A fitted model's guesses for known or invented materials.

With ML-DFT (r2SCAN), we obtain for Ir3Pb3Pd2 (space group Cmcm) a free-carrier plasma frequency of 3.02 eV.